crystal & symmetry & system & theory & result \\
\hline
orthorhombic strontium aluminum silicide (Sr2Al3Si4) & Cmc21 & (310) face & ML-r2SCAN & workfunction 3.6 eV \\
C2H8CaO6P2 & C2/c & - & ML-r2SCAN & electron band mass 0.7 m_e \\
Zr3GeO & Cmcm & - & ML-PBEsol & modulus of rigidity (G) 82 GPa \\
monoclinic tantalum triselenide & P21/m & - & ML-r²SCAN+rVV10 & bulk modulus B 46 GPa \\